Output of a DFT surrogate for materials that may not exist (not first-principles results)

[ML-r2SCAN meta-GGA] glassy SnO2-Ga2O3-ZnO (molar ratio 65.9:22:12.2) (remark: a learned potential made the glass): ε(0) = 13.7
[ML-r2SCAN meta-GGA] glassy Si0.82B0.18O0.8N0.74 (remark: a learned potential made the glass): ε(0) = 5.62
[ML-r2SCAN meta-GGA] glassy MgO-In2O3 (molar ratio 83.7:16.3) (remark: a learned potential made the glass): ε(0) = 12.0
[ML-r2SCAN meta-GGA] glassy SiO2-doped GeO2 (17 mol% SiO2) (remark: a learned potential made the glass): ε(0) = 5.24
[ML-r2SCAN meta-GGA] amorphous Si75Ca25 oxynitride with 45% N (remark: a learned potential made the glass): ε(0) = 8.7
[ML-r2SCAN meta-GGA] glassy Si0.52Al0.25Hf0.23O0.88N0.66 (remark: a learned potential made the glass): ε(0) = 10.3
[ML-r2SCAN meta-GGA] glassy Te56Sb21Se13Ge10 (remark: a learned potential made the glass): ε(0) = 34.3
[ML-r2SCAN meta-GGA] glassy Si0.78B0.14Al0.08O0.39N (remark: a learned potential made the glass): ε(0) = 7.25
[ML-r2SCAN meta-GGA] glassy ZrO2-SiO2-TiO2-Nb2O5 (molar ratio 36.9:33.8:26.7:2.6) (remark: a learned potential made the glass): ε(0) = 14.5
[ML-r2SCAN meta-GGA] glassy In2O3-Ga2O3-La2O3-ZnO (molar ratio 48.6:22:12.8:16.5) (remark: a learned potential made the glass): ε(0) = 16.2
[ML-r2SCAN meta-GGA] glassy Ga57H43 (1.769 g/cm3) (remark: a learned potential made the glass): ε(0) = 13.4
[ML-r2SCAN meta-GGA] amorphous Ta58Bi27Al9W6 oxide (remark: a learned potential made the glass): ε(0) = 19.7
[ML-r2SCAN meta-GGA] amorphous Si62P22B10Ti6 oxide (remark: a learned potential made the glass): ε(0) = 4.37
[ML-r2SCAN meta-GGA] glassy TiO2-K2O (molar ratio 81:19) (remark: a learned potential made the glass): ε(0) = 18.6
[ML-r2SCAN meta-GGA] glassy P68Al32 (remark: a learned potential made the glass): ε(0) = 12.3
[ML-r2SCAN meta-GGA] glassy SiO2-B2O3-SnO2-Y2O3 (molar ratio 77.5:13.3:6.9:2.3) (remark: a learned potential made the glass): ε(0) = 4.48